Estimates, from a fitted model

For each compound: ML-estimated dielectric constant; ML-estimated Debye temperature θ_D [K]; ML-estimated heat of formation [eV per atom]
SrZr(SiO3)3 | 8.0, 558, -3.4
Ce2K5AgS6O24 | 7.2, 332, -2.2
CaW0.92Mo0.08O4 | 10.7, 342, -2.8
CoTiMoO6 | 18.0, 447, -2.2
Na3Nd2(BiO3)3 [Amm2] | 25.0, 287, -2.1
Ba2Ca3Ta4O15 | 35.9, 398, -3.3
BaSi3PtO9 | 7.2, 402, -2.7
Mn0.82Sn0.18Se | 19.6, 213, -0.70
MgZrO3 | 16.9, 624, -3.5
Sr2LaNbO6 | 32.7, 399, -3.3
Ba3CdO9P2 | 13.8, 366, -3.0
Ba2ZnTeO6 | 16.4, 382, -2.4
Ca2Zr2CoO7 | 21.0, 529, -3.2
SrZr(GeO3)3 | 9.9, 430, -2.6
BaRhSi4N5O3 | 9.1, 591, -1.7
La3AlN2O3 | 30.3, 383, -2.8
SrSi2(SbO4)2 | 9.6, 368, -2.6
CaGeSeO6 | 9.6, 519, -1.9
tetragonal LaSbO4 [I41md, tetragonal] | 15.7, 387, -2.7
SmTiSbO6 | 20.6, 470, -2.9
Rb2HfH6S6 | 8.1, 188, -0.8
Be0.15Mg0.85O | 9.9, 920, -3.1
BaLi2Se2 | 12.3, 275, -1.8
As6Ge3K6Sb2Zn3 | 12.7, 215, -0.43